Surrogate-model predictions

Q: What does estimated r2SCAN+rVV10 give for the hexagonal Zr5Si3(10-11)/rhombohedral Sr2NBr(10-14) interface (remark: this method failed a lab check: work of separation)?
A: The ideal work of separation (W_sep) is 1.7 J m-2.

Q: What does estimated r2SCAN+rVV10 give for the cubic ErSb(100)/orthorhombic MoGe2(100) interface?
A: The ideal work of separation (W_sep) is 1.5 J m-2.

Task: estimate the estimated r2SCAN+rVV10 result for Pm-3m SmRh(111) on R-3m RbTbSe2(0001) (remark: this method failed a lab check: work of separation).
Answer: ideal work of separation (W_sep) 0.6 J m-2

Task: estimate the estimated r2SCAN+rVV10 result for the cubic AlAs(110)/cubic AlP(110) interface.
Answer: ideal work of separation (W_sep) 2.2 J m-2

Task: estimate the estimated r2SCAN+rVV10 result for Pm-3m RbGeI3(110) on Fddd Ag2SO4(011).
Answer: ideal work of separation (W_sep) 0.4 J m-2

Task: estimate the estimated r2SCAN+rVV10 result for the orthorhombic CaTi2O4(001)/cubic Ag(100) interface.
Answer: ideal work of separation (W_sep) 1.6 J m-2

Q: What does estimated r2SCAN+rVV10 give for the W(111) [Pm-3n]/cubic Ni(111) interface?
A: The ideal work of separation (W_sep) is 4.9 J m-2.

Q: What does estimated r2SCAN+rVV10 give for the cubic HfC(100)/cubic YAg(110) interface?
A: The ideal work of separation (W_sep) is 2 J m-2.

Task: estimate the estimated r2SCAN+rVV10 result for the tetragonal Ta2Se(001)/rhombohedral As(0001) interface.
Answer: ideal work of separation (W_sep) 0.4 J m-2

Q: What does estimated r2SCAN+rVV10 give for the monoclinic HfTe3(001)/hexagonal Tm(10-11) interface?
A: The ideal work of separation (W_sep) is 2.3 J m-2.

Task: estimate the estimated r2SCAN+rVV10 result for the cubic Mo(110)/cubic LaPd3(111) interface.
Answer: ideal work of separation (W_sep) 3.4 J m-2

Task: estimate the estimated r2SCAN+rVV10 result for the aluminium diboride-type MgB2(10−11)–AgMg(110) interface (remark: this method has passed no lab check, and failed one on pairs that react).
Answer: separation work 1.8 J m-2

Task: estimate the estimated r2SCAN+rVV10 result for P63/mmc Pm(0001) on Pm-3m TmTl(110).
Answer: ideal work of separation (W_sep) 2.1 J m-2

Task: estimate the estimated r2SCAN+rVV10 result for the tetragonal Si3Ge(112) [diamond structure (110)]/orthorhombic Sb2S3(100) interface.
Answer: ideal work of separation (W_sep) 1.2 J m-2

Q: What does estimated r2SCAN+rVV10 give for Pmmn Cu3Ge(001) on R-3 MnTiO3(01-12) (remark: this method failed a lab check: work of separation)?
A: The ideal work of separation (W_sep) is 1 J m-2.

Q: What does estimated r2SCAN+rVV10 give for the cubic Y2C3(100)/hexagonal NbN(10-12) interface?
A: The ideal work of separation (W_sep) is 3.5 J m-2.

Task: estimate the estimated r2SCAN+rVV10 result for the cubic Co2MnSi(111)/cubic TlBr(110) interface (remark: this method failed a lab check: work of separation).
Answer: ideal work of separation (W_sep) 1.2 J m-2

Q: What does estimated r2SCAN+rVV10 give for the cubic Sr3SnO(100)/cubic TbHg(110) interface?
A: The ideal work of separation (W_sep) is 1.4 J m-2.

Q: What does estimated r2SCAN+rVV10 give for the SiO2(001) (α-cristobalite type)–Pb(001) interface (remark: this method failed a lab check: a work of adhesion's change between two substrates)?
A: The separation work is 0.8 J m-2.

Task: estimate the estimated r2SCAN+rVV10 result for Pm-3m MgAu(111) on I41md TaAs(103).
Answer: ideal work of separation (W_sep) 1.6 J m-2

Task: estimate the estimated r2SCAN+rVV10 result for the hexagonal Zr(0001)/orthorhombic LaRhO3(100) interface (remark: this method failed a lab check: work of separation).
Answer: ideal work of separation (W_sep) 5.9 J m-2

Q: What does estimated r2SCAN+rVV10 give for the monoclinic AlNbO4(001)/tetragonal Sr2ZnN2(001) interface?
A: The ideal work of separation (W_sep) is 0.8 J m-2.

Q: What does estimated r2SCAN+rVV10 give for P4/mmm TiAlN2(110) [rock salt (100)] on I4/mmm Ca4As2O(001) (remark: this method failed a lab check: work of separation)?
A: The ideal work of separation (W_sep) is 0.8 J m-2.

Task: estimate the estimated r2SCAN+rVV10 result for the orthorhombic Ir2Si(100)/orthorhombic SiS2(010) interface (remark: this method failed a lab check: work of separation).
Answer: ideal work of separation (W_sep) 1.4 J m-2

Q: What does estimated r2SCAN+rVV10 give for La(111) on Sr-ended SrMoO3(001) (cubic perovskite structure) (remark: this method has passed no lab check, and failed one on pairs that react)?
A: The separation work is 1.5 J m-2.

Q: What does estimated r2SCAN+rVV10 give for P63/mmc MoSe2(0001) on R-3m Ba3As2O8(0001)?
A: The ideal work of separation (W_sep) is 0.3 J m-2.

Task: estimate the estimated r2SCAN+rVV10 result for the cubic TaIr3(111)/hexagonal WS2(0001) interface (remark: this method failed a lab check: work of separation).
Answer: ideal work of separation (W_sep) 1.3 J m-2

Q: What does estimated r2SCAN+rVV10 give for the tetragonal W5Si3(100)/tetragonal Ni2B(101) interface?
A: The ideal work of separation (W_sep) is 3.5 J m-2.

Task: estimate the estimated r2SCAN+rVV10 result for the orthorhombic PtGeSe(010)/orthorhombic Sr2Nb2O7(010) interface.
Answer: ideal work of separation (W_sep) 0.3 J m-2

Q: What does estimated r2SCAN+rVV10 give for the β-NaFeO2-type MgSiN2(100)–Pd(001) interface (remark: this method failed its lab check)?
A: The separation work is 2.4 J m-2.

Task: estimate the estimated r2SCAN+rVV10 result for the orthorhombic CrB4(001)/cubic HfIr3(111) interface.
Answer: ideal work of separation (W_sep) 5.2 J m-2

Task: estimate the estimated r2SCAN+rVV10 result for Pnma CoB(001) on Fm-3m KCl(100) (remark: this method failed a lab check: work of separation).
Answer: ideal work of separation (W_sep) 0.5 J m-2